Machine-learning estimates, not calculations

formula; space group; case; theory; result
SiC; F-43m; Re migration by the vacancy mechanism, 3C, on Si's site, paired with a vacancy of Si, charge -1; estimated HSE06; migration enthalpy 4.63 eV
bulk 2H-WSe2; -; interstitial Sb [-1]; ML-predicted r2SCAN; rate-limiting migration barrier 1.16 eV
fluorite CaF2; -; As_int with charge -1; estimated r2SCAN; migration barrier 0.69 eV
zinc-blende ZnSe; -; interstitial Ge atoms in charge state -2; ML-predicted r2SCAN; migration barrier 0.87 eV
GaAs; -; Cl substituting As and migrating via a As vacancy with charge +3, zinc-blende; estimated r2SCAN; energy barrier for diffusion (excluding formation) 2.35 eV
orthorhombic YF3; -; diffusing Ge interstitials, q = 0; ML-predicted HSE06; kinetic barrier to long-range diffusion 0.64 eV
Y2O3; Ia-3; interstitial Ni atoms with charge +1, bixbyite; estimated HSE06; hopping barrier for long-range diffusion 0.91 eV
ZnS; F-43m; migration of interstitial Sc, zinc-blende, charge +3; surrogate r2SCAN; migration energy 1.39 eV
HfO2; P21/c; In migration by the interstitial mechanism, monoclinic, charge +3; ML-predicted HSE06; kinetic barrier to long-range diffusion 2.35 eV
YOF; R-3m; Pt_int, q = +2, rhombohedral; ML-HSE06; hopping barrier for long-range diffusion 1.65 eV
TiO2; I41/amd; Zn_Ti–V_Ti pair [-6], anatase; ML-predicted r2SCAN; long-range migration barrier 2.01 eV
AlAs; -; P interstitial carrying total charge -1, zinc-blende; ML-r2SCAN; diffusion barrier 1.02 eV